## double perovskite ReDyBa2O6, (100) slab
ML-RPBE results
OH adsorption energy (RPBE): -1.35 eV

## SnAcF7 (space group P21), V(Ac)[0] center, Ac-rich chemical potentials
ML-DFT (r2SCAN) results
E_f: 16.49 eV